According to ML-r2SCAN meta-GGA, IrTe$_{2}$ on InGaAs$_{2}$ (110) has a specific interface energy γ$_{i}$ of 0.53 J m-2.
At the ML-r2SCAN meta-GGA level, PdTe$_{2}$ on Ga$_{2}$AsP (110) shows a specific interface energy γ$_{i}$ of 0.65 J m-2.